ThI₃Br (C2)
functional: ML-r2SCAN+rVV10
electron mass parallel to the c-axis: 3.8 m_e